CoFeIr2Sc2V2 (space group P-4m2) by ML-r²SCAN → shear modulus 74 GPa